Machine-learning estimates (not simulated directly)

ML-r²SCAN gives ScWMn in Imma (remark: without LO-TO splitting) a highest zone-center phonon of 308 cm-1. ML-PBEsol predicts that Zr$_{4}$Sb$_{5}$ in I4/m has a resistivity at 300 K of 36.6 μΩ cm. ML-r2SCAN+rVV10 predicts that ZnSr$_{2}$Sb$_{2}$(100) surface in Cmc2$_{1}$ (from the bulk band edges) has an ionization potential of 3.77 eV. ML-r²SCAN gives amorphous Si80In15La5 oxide (remark: a learned potential made the glass) a formation energy of -2.84 eV/atom. ML-r²SCAN predicts that the a-ZrO$_{2}$/Re$_{3}$Ru interface (remark: a learned potential made the glass) has a unrelaxed work of separation of 2.56 J/m². ML-r2SCAN with HSE06 band edges gives the LaZn$_{5}$/Si(111) interface (remark: this method failed a lab check) an electron barrier of 0.41 eV. ML-r²SCAN gives Au$_{2}$Zr$_{4}$C$_{3}$(0001) surface in P$\bar{6}$m2 a surface energy of 0.88 J/m2. ML-r²SCAN predicts that a (01$\bar{1}$2) slab of AgAlSe$_{2}$ (silver aluminium selenide) in R$\bar{3}$m has an ionization potential of 6.06 eV. ML-r²SCAN gives Cu3Zn4Ga in Pmma an estimated band gap of 0.00 eV. ML-r2SCAN+rVV10 gives ScCuBaSe$_{3}$ in P2$_{1}$/m (remark: without LO-TO splitting) a highest zone-center phonon of 254 cm-1. ML-r2SCAN+rVV10 gives dilute B$_\text{Sb}$ in Sb (antimony) in Cmce a heat of solution from its element of 2.00 eV. ML-r2SCAN+U predicts that CoGaNdLaSe$_{3}$O$_{3}$ in R$\bar{3}$ (evaluated at temperature T = 300 K) has an isotopically pure lattice thermal conductivity of 2.98 W/(m K). ML-r²SCAN gives Bi$_{4}$CsF$_{13}$ in I$\bar{4}$ (remark: without LO-TO splitting) a highest zone-center phonon of 454 cm-1. ML-r2SCAN+rVV10 with HSE06 band edges gives Zn(0001) deposited on SrO-terminated cubic perovskite-structured SrTiO$_{3}$(001) an electron barrier of 0.80 eV. ML-r2SCAN+rVV10 with HSE06 band edges predicts that Au(111) deposited on M′-fergusonite-structured YTaO$_{4}$(010) has an electron barrier of 1.93 eV. ML-r2SCAN, over all directions gives LuScTe3 in P6322 an electron effective mass of 0.78 m_e. ML-r²SCAN gives SbPoCl in P2$_{1}$3 an electronic permittivity by r2SCAN of 11.3. ML-r2SCAN+rVV10 with HSE06 band edges gives the hexagonal Si$_{3}$N$_{4}$(0001)/6H SiC(10$\bar{1}$0) heterointerface a valence offset (film less substrate) of -0.56 eV. ML-r²SCAN gives Pb$_{3}$SiO$_{8}$ in Cmmm (temperature: 300) a mean lattice thermal conductivity with one isotope of each element at 300 K by the Boltzmann equation in r2SCAN of 5.3 W/(m K). ML-HSE06 + spin-orbit coupling predicts that the interface of AlAs with Al$_{0.375}$Ga$_{0.625}$As$_{0.75}$P$_{0.25}$ (substrate: GaAs(001)) (remark: this method failed a lab check) has an electron barrier from the first layer into the second of 0.21 eV. ML-r²SCAN predicts that OsAgF$_{6}$ in R$\bar{3}$ has a hole mass of 6.8 m_e. ML-r²SCAN gives the (331) surface of Zn2Cu3C in Fd-3m a surface energy of 1.38 J/m2. ML-r2SCAN with HSE06 band edges predicts that Er$_\text{Np}$ in NpO$_{5}$I in P31m (at the defect's most favorable μ limit) (remark: further charges may be stable) has a formation energy with Fermi level in mid gap of 2.09 eV. ML-PBEsol gives Pt$_{5}$In$_{3}$Nb$_{12}$Y in P$\bar{3}$m1 a resistivity at 300 K of 105 μΩ cm. ML-r²SCAN predicts that ZrK$_{2}$TeSe$_{2}$ in Cmcm has an electronic permittivity of 5.28. ML-r²SCAN gives Tl$_{2}$NpSr$_{5}$O$_{11}$ in C2/c a static dielectric constant of 15.7. ML-DD-RSH-CAM predicts that V$_\text{O}$ in NbInO$_{3}$ in R$\bar{3}$ (remark: further charges may be stable) has a transition level above valence band (+1/0) of 0.85 eV. ML-r²SCAN gives Dy$_{4}$Te$_{7}$Pb$_{2}$Se in P2$_{1}$ a hole mass of 0.43 m_e. an ML model of a dielectric-dependent hybrid + spin-orbit coupling predicts that the interface of Sr$_{0.5}$Ca$_{0.5}$SnO$_{3}$ with KTaO$_{3}$ (substrate: NdGaO$_{3}$(001)) (remark: this method failed a lab check) has an electron barrier from the first layer into the second of -0.84 eV. ML-r2SCAN+rVV10 with HSE06 band edges gives hexagonal Co(10$\bar{1}$1) on an AlTaO$_{4}$(010) substrate (remark: this method failed a lab check) an electron barrier of 1.17 eV. ML-r²SCAN gives Y$_{4}$PSe$_{2}$S in P2/m a bulk modulus of 86 GPa. ML-r2SCAN+rVV10 predicts that 1L-MoSSe (S side down)/ZrSiSe has a unrelaxed work of separation of 0.30 J/m².